Machine-learning estimates, not calculations

ML-estimated HSE06 run on hexagonal La2O3, Sc-on-La substitution immediately neighbouring Be at a site normally held by La finished: neutral complex dissociation energy = 0.23 eV
ML-predicted HSE06 run on Cu2O (space group Pn-3m), Sn_Cu-V_O complex finished: energy gain upon Sn_Cu(0) + v_O(0) → Sn_Cu–v_O(0) = 0.67 eV
estimated HSE06 run on ZrSiO4 (space group I41/amd), As on O's site next to a vacancy of O finished: binding energy (positive if they attract) (As_O(+3) + v_O(+2) → As_O–v_O(+5)) = -0.85 eV
surrogate HSE06 run on wurtzite GaN (space group P63mc), tantalum at a gallium site beside an O_N substitution finished: defect-pair binding energy for O_N(+1) + Ta_Ga(+2) → O_N–Ta_Ga(+3) = -1.3 eV
ML-predicted HSE06 run on 4H-SiC (space group P63mc), substitutional Cl on the C site as a nearest neighbour of one N atom in place of a host C atom finished: binding energy (positive if they attract) (Cl_C(-1) + N_C(+1) + e⁻ → Cl_C–N_C(-1)) = 0.82 eV
surrogate HSE06 run on bulk hexagonal BN, B monovacancy directly beside the N-on-B substitution finished: energy released by the reaction N_B(0) + v_B(-3) → N_B–v_B(-3) = 0.94 eV
surrogate HSE06 run on Hf0.5Zr0.5O2 in hafnia's polar orthorhombic form, with Hf and Zr in alternate (001) planes, carbon on the zirconium site paired with tantalum at a zirconium site finished: fixed-charge binding energy for C_Zr(-2) + Ta_Zr(+1) → C_Zr–Ta_Zr(-1) = 0.7 eV
ML-estimated HSE06 run on In0.5Ga0.5As, with In and Ga in alternate (001) planes (the real alloy is mostly random), nearest-neighbour configuration of Y at a site normally held by Ga and the F-on-As substitution finished: fixed-charge binding energy for F_As(0) + Y_Ga(0) → F_As–Y_Ga(0) = 1.09 eV
surrogate HSE06 run on monoclinic ZrO2, complex of the Be-on-Zr substitution and one Ti atom in place of a host Zr atom at nearest-neighbour separation finished: binding energy of the +3 complex = 0.19 eV
ML-estimated HSE06 run on bixbyite In2O3, Sn occupying one In site with Sc on the In sublattice as its nearest neighbour finished: charge-neutral pair binding energy = 0.03 eV
ML-estimated HSE06 run on α-Al2O3 (space group R-3c), Zn on Al's site next to interstitial N finished: binding energy (positive if they attract) (Zn_Al(0) + N_i(+2) → Zn_Al–N_i(+2)) = 1.24 eV
ML-estimated HSE06 run on HfO2 (space group Pca21), Sc on Hf's site next to interstitial vanadium (V, which isn't a vacancy) finished: binding energy (positive if they attract) (Sc_Hf(-1) + vanadium_i(+2) → Sc_Hf–vanadium_i(+1)) = 0.71 eV
ML-estimated HSE06 run on diamond cubic Si, Ru_Si-Cr_i pair finished: binding energy, neutral complex from neutral partners = 1.45 eV
ML-HSE06 run on Si2N2O (space group Cmc21), Be on Si's site next to Fe on Si's site finished: binding energy (positive if they attract) (Fermi level at the valence band's top) = 0.67 eV
surrogate HSE run on α-quartz silica, interstitial vanadium complexed with interstitial Be finished: complex binding energy for Beᵢ[2+] + vanadiumᵢ[1+] -> (Beᵢ–vanadiumᵢ)[3+] (energy released on pairing) = -1.44 eV
estimated HSE06 run on wurtzite ZnO, nearest-neighbour pair of substitutional P on the Zn site and the Ni interstitial finished: stabilization energy of the pair in P_Zn(+3) + Ni_i(+1) → P_Zn–Ni_i(+4) = -1.4 eV
ML-HSE06 run on bulk 2H-WS2, complex of Ge at a site normally held by W and substitutional Mo on the W site at nearest-neighbour separation finished: equilibrium binding energy at the valence band's top = -0.2 eV
ML-estimated HSE06 run on InGaZnO4 (space group P2/m), B_Zn-W_Ga pair, an ordered alloy finished: binding energy (positive if they attract) (between neutral defects) = -0.05 eV
ML-estimated HSE06 run on rock-salt MgO, Cl_O-Cl_O pair finished: E_B (neutral) = 0.07 eV
ML-HSE06 run on zinc-blende CdTe (space group F-43m), nearest-neighbor pair of Ga in place of one Cd atom and substitutional Br on the Te sublattice finished: binding energy for E_F pinned at mid-gap = -0.32 eV
estimated HSE06 run on wurtzite AlN, complex of Fe at an Al site and a vacant Al site finished: binding energy evaluated at the conduction band's bottom = -1.28 eV
ML-HSE06 run on tetragonal SrTiO3 (space group I4/mcm), Se_O-Co_i complex finished: binding energy (Fermi level at the conduction band's bottom) = 0.16 eV
estimated HSE06 run on anatase TiO2, first-neighbour pair formed by one Cu atom in an interstitial position and Y on the Ti sublattice finished: complex binding energy, Y_Ti(-1) + Cu_i(+2) → Y_Ti–Cu_i(+1) = 0.2 eV
estimated HSE06 run on cubic CaF2, first-neighbour pair formed by B on the Ca sublattice and the H interstitial finished: complex binding energy for total charge +2 = 0.72 eV
surrogate HSE06 run on c-BAs, complex of interstitial K and substitutional Al on the B site at nearest-neighbour separation finished: reaction energy gain for Al_B(0) + K_i(+1) → Al_B–K_i(+1) = 0.17 eV
ML-predicted HSE06 run on molybdenite (MoS2) (space group P63/mmc), complex of a Ti_Mo substitution and substitutional yttrium on the molybdenum sublattice finished: pair binding energy at total charge -3 = -0.64 eV
ML-predicted HSE06 run on β-Si3N4, nearest-neighbour pair of a single Al atom replacing Si and In on the Si sublattice finished: binding energy evaluated at the conduction band's bottom = -0.74 eV
estimated HSE06 run on zinc-blende GaSb, single H interstitial and an interstitial Cr atom on neighbouring sites finished: binding energy, neutral complex from neutral partners = 1.21 eV
ML-HSE06 run on β-Ga2O3 (space group C2/m), Ba_Ga-Se_O complex finished: complex binding energy, Ba_Ga(+1) + Se_O(+2) → Ba_Ga–Se_O(+3) = 2.31 eV
estimated HSE06 run on zinc-blende ZnS, vacant Zn site and Sr substituting for Zn on neighbouring sites finished: binding energy, neutral complex from neutral partners = 0.73 eV
ML-predicted HSE06 run on diamond-cubic Ge (space group Fd-3m), interstitial chromium beside hafnium at a germanium site finished: binding energy at E_F = mid-gap = 0.41 eV
ML-predicted HSE06 run on cubic GaAs, 1NN complex of H at an interstitial site with an extra H atom between lattice sites finished: complex binding energy with E_F at the valence band's top = 0.08 eV